A fitted model's guesses for materials that may not exist (not simulated directly).

We ran ML-r2SCAN+U on Mg1 O6 S1 V1 [P4₂nm] and found that its C13 is 121 GPa.
When Ge2 La2 Sc5 Se6 [C2/m] is calculated with ML-r2SCAN+rVV10, the C13 is 43 GPa.
We ran ML-DFT (r2SCAN) on Sb3 Tl3 Zr10 [P6̄2m] and found that its C13 is 59 GPa.
When Ir4 Mo1 Pd3 [I4/mmm] is calculated with ML-DFT (r2SCAN), the C13 is 214 GPa.
When Nb4V2Mo3 [P-3m1] is calculated with ML-DFT (r2SCAN), the C13 is 155 GPa.
When Zr2Nb6Ni3Pb2O24 [Pm] is calculated with ML-DFT (r2SCAN), the C13 is 98 GPa.
When Ga3 La3 Ni4 Se1 [P2₁2₁2] is calculated with ML-DFT (r2SCAN), the C13 is 65 GPa.
When Ba6 O3 Ta3 Y3 Zr1 [I4/mmm] is calculated with ML-r2SCAN+rVV10, the C13 is 22 GPa.
When Co1 La6 Pd3 [P2₁/c] is calculated with ML-DFT (r2SCAN), the C13 is 36 GPa.
We ran ML-DFT (r2SCAN) on V11Pt [Immm] and found that its C13 is 158 GPa.
When Ag2SnGeS4 [Pmn21] is calculated with ML-DFT (r2SCAN), the C13 is 33 GPa.
We ran ML-DFT (r2SCAN) on B1 Cu3 La2 [Pmm2] and found that its C13 is 59 GPa.
When Ba7 S4 Y4 [C2/m] is calculated with ML-DFT (r2SCAN), the C13 is 14 GPa.
When Cu1 P1 Sr5 [P2₁/m] is calculated with ML-r2SCAN+rVV10, the C13 is 11 GPa.
When Ag1 Ba2 Mg2 [P4/mbm] is calculated with ML-DFT (r2SCAN), the C13 is 16 GPa.
We ran ML-DFT (r2SCAN) on SrLaZn2Si2 [P-3m1] and found that its C13 is 35 GPa.
When Al2 Au3 Ca2 La1 Si1 [Cmmm] is calculated with ML-DFT (r2SCAN), the C13 is 58 GPa.
We ran ML-DFT (r2SCAN) on B4 Fe1 Mn3 Si1 [Immm] and found that its C13 is 104 GPa.
When As2 N1 V4 [Pbam] is calculated with ML-DFT (r2SCAN), the C13 is 100 GPa.
We ran ML-DFT (r2SCAN) on Cd3 Ga4 Mg4 [Immm] and found that its C13 is 39 GPa.
When La3Al3Zn5Cu5Ag2 [P1] is calculated with ML-DFT (r2SCAN), the C13 is 64 GPa.
When Ac2 Hf1 Mg1 S6 [P2₁/c] is calculated with ML-r2SCAN+rVV10, the C13 is 54 GPa.
When Fe3 Pd1 Ta2 [P6₃/mmc] is calculated with ML-DFT (r2SCAN), the C13 is 116 GPa.
We ran ML-DFT (r2SCAN) on Fe2Pt2GaSc [P-6m2] and found that its C13 is 103 GPa.